According to ML-DFT-r2SCAN, ZnNiTa (space group Pmma) has a v_m of 2.78 km/s.

According to ML-DFT-r2SCAN, CoNbGe (space group Amm2) has a v_m of 3.77 km/s.

At the ML-DFT-r2SCAN level, MgMn2Ni2Ge6 (space group P321) shows a v_m of 3.06 km/s.

At the ML-r2SCAN+U level, Zr9V3Zn8Fe4O32 (space group Pnma) shows a v_m of 3.90 km/s.